Machine-learning estimates, not calculations

Compound & System & Functional & Remark & Transition level above valence band (+7/+5) [eV] \\
\hline
monoclinic HfO2 & substitutional Te on the O sublattice beside B replacing a Hf atom & ML-predicted HSE06 & shallow levels aren't counted & 0.69 \\